# Properties predicted by machine learning for possibly hypothetical materials (not first-principles results)

Formula, Symmetry, Case, Method, Tunnelling contribution as a percentage of thermal conductivity
triclinic Y₈Tb₄Sb₂Te₂₁, P1̄, at a temperature of 300 K, ML-r²SCAN+rVV10, 17.1
rhombohedral Ba₆YGaB₆O₁₈, R3̄, at a temperature of 300 K, ML-DFT-r2SCAN, 15.1
orthorhombic Ti₂PtSr₄O₁₀, Cmce, at a temperature of 300 K, ML-DFT-r2SCAN, 37.0
monoclinic KAuI₄O₁₂, C2, at a temperature of 300 K, ML-DFT-r2SCAN, 25.7
orthorhombic CdMnSr₂O₄F₂, Cmcm, at a temperature of 300 K, ML-r²SCAN+U, 15.3
SnSiTe3, P21/c, at 300 K, ML-r²SCAN+rVV10, 14.5
CuNiO2, C2/m, at 300 K, ML-r²SCAN+U, 0.9
Sm2Y2SeSO4, P-3m1, at 300 K, ML-DFT-r2SCAN, 2.3
ZnFe2F8, P-4, at 300 K, ML-r²SCAN+U, 21.6
AlGeSb3, Pnma, at 300 K, ML-DFT-r2SCAN, 1.4
orthorhombic AgInSrSe₂S, Cmcm, at a temperature of 300 K, ML-DFT-r2SCAN, 22.3
rhombohedral In₄CaMgO₈, R3m, at a temperature of 300 K, ML-DFT-r2SCAN, 4.2
monoclinic Ba₂CoP₂O₈, P2₁/c, at a temperature of 300 K, ML-r²SCAN+U, 16.9
monoclinic K₃AsO₃Se, P2₁/m, at a temperature of 300 K, ML-DFT-r2SCAN, 33.8
cubic ZnP₂ (zinc diphosphide), Pa3̄, at a temperature of 300 K, ML-DFT-r2SCAN, 2.3
triclinic RbZnBV₂O₈, P1̄, at a temperature of 300 K, ML-DFT-r2SCAN, 35.0
TeGeSe, P213, at 300 K, ML-DFT-r2SCAN, 19.3
AuIn2AlS6, P21/m, at 300 K, ML-r²SCAN+rVV10, 3.7
tetragonal Fe₂Sr₃O₆, I4/mmm, at a temperature of 300 K, ML-r²SCAN+U, 8.6
Mg3HfZr2N6, C2/m, at 300 K, ML-DFT-r2SCAN, 4.5
trigonal Bi₂YLi₃, P3̄m1, at a temperature of 300 K, ML-DFT-r2SCAN, 3.3
La3MnAlTe7, P63, at 300 K, ML-r²SCAN+rVV10, 15.7
rhombohedral Sc₂(CN₂)₃ (scandium carbodiimide), R3̄c, at a temperature of 300 K, ML-DFT-r2SCAN, 11.8
hexagonal Sm₃GeGaS₇, P6₃, at a temperature of 300 K, ML-DFT-r2SCAN, 12.5